Q: What does ML-r2SCAN with HSE06's shift give for amorphous Ge67Ca33 oxynitride with 43% N (remark: a learned potential made the glass; this method failed a lab check)?
A: The estimated Tauc-plot optical bandgap is 3.7 eV.

Q: What does ML-r2SCAN with HSE06's shift give for amorphous germanium-tellurium-selenium (6 at.% Ge, 75 at.% Te and 19 at.% Se) (remark: a learned potential made the glass; this method failed a lab check)?
A: The estimated Tauc-plot optical bandgap is 0.6 eV.

Q: What does ML-r2SCAN with HSE06's shift give for amorphous Ti13.8Hf8.6La6.9Ge5.2O65.5 (remark: a learned potential made the glass; this method failed a lab check)?
A: The estimated Tauc-plot optical bandgap is 4.4 eV.

Task: estimate the ML-r2SCAN with HSE06's shift result for amorphous Si33.6Mg2.1O54N10.3 (remark: a learned potential made the glass; this method failed a lab check).
Answer: estimated Tauc-plot optical bandgap 6.0 eV

Q: What does ML-r2SCAN with HSE06's shift give for amorphous Ge33Sb11Ga9Se47 (remark: a learned potential made the glass; this method failed a lab check)?
A: The estimated Tauc-plot optical bandgap is 0.8 eV.

Task: estimate the ML-r2SCAN with HSE06's shift result for amorphous Si21.2B9.2P3.8O65.8 (remark: a learned potential made the glass; this method failed a lab check).
Answer: estimated Tauc-plot optical bandgap 8.0 eV

Q: What does ML-r2SCAN with HSE06's shift give for amorphous Te14.8Zr10.3Ta7.1O67.8 (remark: a learned potential made the glass; this method failed a lab check)?
A: The estimated Tauc-plot optical bandgap is 4.0 eV.

Task: estimate the ML-r2SCAN with HSE06's shift result for amorphous Si25.9Y4.8Zr3.4O65.9 (remark: a learned potential made the glass; this method failed a lab check).
Answer: estimated Tauc-plot optical bandgap 6.1 eV

Task: estimate the ML-r2SCAN with HSE06's shift result for amorphous Nb25.6La3Lu1.2O70.2 (remark: a learned potential made the glass; this method failed a lab check).
Answer: estimated Tauc-plot optical bandgap 4.2 eV

Q: What does ML-r2SCAN with HSE06's shift give for amorphous Ta24.8Ti4.4O70.8 (remark: a learned potential made the glass; this method failed a lab check)?
A: The estimated Tauc-plot optical bandgap is 4.5 eV.

Q: What does ML-r2SCAN with HSE06's shift give for amorphous Nb₀.₆₅Si₀.₂₂Ge₀.₁₃O₂.₃₃ (remark: a learned potential made the glass; this method failed a lab check)?
A: The estimated Tauc-plot optical bandgap is 4.4 eV.

Task: estimate the ML-r2SCAN with HSE06's shift result for amorphous Si69Cs16Mg15 oxide (remark: a learned potential made the glass; this method failed a lab check).
Answer: estimated Tauc-plot optical bandgap 6.3 eV

Q: What does ML-r2SCAN with HSE06's shift give for amorphous B29.6Si6.3Ba3.6O60.6 (remark: a learned potential made the glass; this method failed a lab check)?
A: The estimated Tauc-plot optical bandgap is 7.2 eV.

Q: What does ML-r2SCAN with HSE06's shift give for amorphous germanium-arsenic-tellurium (44 at.% Ge, 12 at.% As and 44 at.% Te) (remark: a learned potential made the glass; this method failed a lab check)?
A: The estimated Tauc-plot optical bandgap is 0.4 eV.

Task: estimate the ML-r2SCAN with HSE06's shift result for amorphous platinum-tellurium-selenium (42 at.% Pt, 49 at.% Te and 9 at.% Se) (remark: a learned potential made the glass; this method failed a lab check).
Answer: estimated Tauc-plot optical bandgap 1.6 eV

Q: What does ML-r2SCAN with HSE06's shift give for amorphous germanium-antimony-tellurium (8 at.% Ge, 51 at.% Sb and 41 at.% Te) (remark: a learned potential made the glass; this method failed a lab check)?
A: The estimated Tauc-plot optical bandgap is 0.4 eV.

Task: estimate the ML-r2SCAN with HSE06's shift result for amorphous tin-antimony-tellurium (48 at.% Sn, 13 at.% Sb and 39 at.% Te) (remark: a learned potential made the glass; this method failed a lab check).
Answer: estimated Tauc-plot optical bandgap 0.3 eV

Task: estimate the ML-r2SCAN with HSE06's shift result for amorphous germanium-antimony-tellurium (39 at.% Ge, 33 at.% Sb and 28 at.% Te) (remark: a learned potential made the glass; this method failed a lab check).
Answer: estimated Tauc-plot optical bandgap 0.3 eV

Task: estimate the ML-r2SCAN with HSE06's shift result for amorphous tantalum-germanium-selenium-sulfur (42 at.% Ta, 4 at.% Ge, 5 at.% Se and 49 at.% S) (remark: a learned potential made the glass; this method failed a lab check).
Answer: estimated Tauc-plot optical bandgap 2.5 eV

Task: estimate the ML-r2SCAN with HSE06's shift result for amorphous Ta88B12 oxide (remark: a learned potential made the glass; this method failed a lab check).
Answer: estimated Tauc-plot optical bandgap 4.7 eV

Q: What does ML-r2SCAN with HSE06's shift give for amorphous germanium-tellurium-sulfur (34 at.% Ge, 15 at.% Te and 51 at.% S) (remark: a learned potential made the glass; this method failed a lab check)?
A: The estimated Tauc-plot optical bandgap is 1.4 eV.

Q: What does ML-r2SCAN with HSE06's shift give for amorphous Sb31Ge17Se26Te26 (remark: a learned potential made the glass; this method failed a lab check)?
A: The estimated Tauc-plot optical bandgap is 0.7 eV.

Q: What does ML-r2SCAN with HSE06's shift give for amorphous Ta17.4W9.8O72.8 (remark: a learned potential made the glass; this method failed a lab check)?
A: The estimated Tauc-plot optical bandgap is 4.1 eV.

Q: What does ML-r2SCAN with HSE06's shift give for amorphous Y33.3Na11.1O55.6 (remark: a learned potential made the glass; this method failed a lab check)?
A: The estimated Tauc-plot optical bandgap is 4.8 eV.